Output of a DFT surrogate (not simulated directly)

Calculations on CuAgSbO4 (I-4, No. 82) with ML-DFT (r2SCAN) yield an estimated derivative of the band gap with respect to ln V of 0.59 eV. With ML-DFT (r2SCAN), we obtain for Rh2Au3Cu4 (P-3m1) a ρλ of 11.7 ×10⁻¹⁶ Ω m².